Learned estimates of DFT results for known or invented materials (not first-principles results)

Task: estimate the ML-r2SCAN and r2SCAN+rVV10 result for Cs₂P₂S₆ (space group Immm).
Answer: high-frequency dielectric constant 3.68

Q: What does ML-r2SCAN with hybrid band edges give for the ML MoS₂/amorphous Y₂Zr₂O₇ interface (remark: a learned potential made the glass; this method failed a lab check)?
A: The conduction band offset (CBO, Y₂Zr₂O₇ relative to MoS₂) is 2.91 eV.

Task: estimate the ML-r²SCAN result for CaTa₁₃Au₂S₄O₄₉ (space group P4/mmm).
Answer: predicted bandgap energy 0.00 eV

Q: What does ML-r2SCAN+rVV10 give for KBiCl₄ (space group C2/c)?
A: The predicted bandgap energy is 4.17 eV.

Task: estimate the ML-HSE result for Eu₂B₂O₅ (space group P2₁/c).
Answer: predicted bandgap energy 2.08 eV

Q: What does ML-r2SCAN+rVV10 give for Ac2ScAs3 (space group Cmc21)?
A: The predicted bandgap energy is 0.68 eV.

Task: estimate the ML-r2SCAN+rVV10 result for amorphous titanium aluminum oxynitride (Al/(Ti+Al) = 0.26, N/(N+O) = 0.17) (remark: a learned potential made the glass).
Answer: mass density 3.87 g/cm3

Task: estimate the ML-r²SCAN result for KNp4Tl3F16 (space group P2) (remark: without LO-TO splitting).
Answer: top zone-centre optical mode 416 cm-1

Q: What does ML-r²SCAN give for amorphous Co57Fe26Hf17 (remark: a learned potential made the glass; the modulus is about 15% above a fully relaxed glass's)?
A: The Young's modulus E is 147 GPa.

Q: What does ML-r²SCAN give for La₃In₂Au₃Sn (space group Amm2)?
A: The K_0 is 77 GPa.

Task: estimate the ML-r²SCAN result for La₂FeRu₅B₂ (space group Pmmn).
Answer: predicted bandgap energy 0.00 eV

Q: What does ML-r2SCAN+rVV10 give for Eu₅Se₂S₂O (space group R3)?
A: The lattice contribution to the thermal conductivity at 300 K (directional average, single isotope per element, r2SCAN + BTE) is 2.72 W/m·K.

Q: What does ML-r2SCAN+rVV10 give for a La₁₂ScCrS₁₁(101) slab (space group I4/mmm)?
A: The surface energy is 1.04 J/m2.

Q: What does ML-r2SCAN with hybrid band edges give for the SiGe/amorphous Nb₀.₉Al₀.₁O₂.₄ interface (remark: a learned potential made the glass; this method failed a lab check)?
A: The conduction band offset (CBO, Nb₀.₉Al₀.₁O₂.₄ relative to SiGe) is 0.46 eV.

Q: What does ML-r2SCAN and HSE06 give for Sr₂Cd(HSeO₃)₂(SeO₃)₂ (space group P1̄)?
A: The ε_s is 7.6.

Task: estimate the ML-r²SCAN result for largely disordered ReSr on top of amorphous Al₂O₃ (remark: a learned potential made the glass).
Answer: unrelaxed interfacial separation energy per unit area 3.02 J/m2

Q: What does ML-r²SCAN give for a TaTi₂N₃(110) slab (space group I4/mmm)?
A: The vacuum work function is 2.70 eV.

Q: What does ML-r²SCAN give for an Y₅In₃Ni₃Pd₁₆(001) slab (space group Pnma)?
A: The surface energy is 1.40 J/m2.

Task: estimate the ML-r²SCAN result for the (0001) surface of Mn6SeO12 (space group R-3m).
Answer: surface energy 0.49 J/m2

Q: What does ML-HSE give for CsNa₄Zn₃F₁₂ (space group Im3̄)?
A: The predicted bandgap energy is 0.00 eV.

Task: estimate the ML-r2SCAN+rVV10, without spin-orbit coupling, over all directions result for Hf₇Ge₃PbO₂₂ (space group Pnma).
Answer: effective mass of electrons 0.71 m0

Q: What does ML-r²SCAN give for Gd₂SCl₄ (space group C2/c)?
A: The predicted bandgap energy is 3.18 eV.

Q: What does ML-r2SCAN+rVV10 give for a-Nb₀.₈₆Ta₀.₁₄O₂.₅ (remark: a learned potential made the glass)?
A: The Young's modulus E is 67 GPa.

Q: What does ML-r²SCAN give for amorphous Hf89Al7Co4 oxide (remark: a learned potential made the glass)?
A: The static dielectric constant is 18.6.